# Estimates from a network trained on simulations (not calculations)

1. tetragonal ErNiRhGe2 (I-4m2): ML-DFT-r2SCAN real permittivity ε′ at 633 nm -2.0
2. rhombohedral Sc4NiRh2Ag (R-3m): ML-DFT-r2SCAN real permittivity ε′ at 633 nm -3.2
3. monoclinic Ba6Mn4Ga3Pd3N6 (C2): ML-DFT-r2SCAN real permittivity ε′ at 633 nm 4.5
4. tetragonal TbPdSb2 (P4/nmm): ML-DFT-r2SCAN real permittivity ε′ at 633 nm -4.5
5. trigonal Cu8Ge2Sb2As (P-3m1): ML-r2SCAN+rVV10 real permittivity ε′ at 633 nm -11.1
6. orthorhombic Sc3Zr2In (Pmc21): ML-DFT-r2SCAN real permittivity ε′ at 633 nm -2.9
7. LaNi2Cu (R3m): ML-DFT-r2SCAN real permittivity ε′ at 633 nm -2.6
8. tetragonal Pd4AgZn15 (P4/mmm): ML-DFT-r2SCAN real permittivity ε′ at 633 nm -12.4
9. Sr2Ir2Sc (Immm): ML-DFT-r2SCAN real permittivity ε′ at 633 nm 2.3
10. monoclinic AgTi4Al3 (C2/m): ML-DFT-r2SCAN real permittivity ε′ at 633 nm 0.0
11. monoclinic Sc2AuAl6 (C2/m): ML-DFT-r2SCAN real permittivity ε′ at 633 nm -2.8
12. orthorhombic TaPd2Pt (Amm2): ML-DFT-r2SCAN real permittivity ε′ at 633 nm 16.1
13. tetragonal Ba2Au4Ta3Bi (P-4m2): ML-DFT-r2SCAN real permittivity ε′ at 633 nm 0.3
14. tetragonal CrPd2Al3 (P4/mmm): ML-DFT-r2SCAN real permittivity ε′ at 633 nm -2.1
15. Zr2V14Fe7RuC8 (P63/mmc): ML-DFT-r2SCAN real permittivity ε′ at 633 nm 0.8
16. orthorhombic FePt4Al3 (Pmma): ML-DFT-r2SCAN real permittivity ε′ at 633 nm -3.5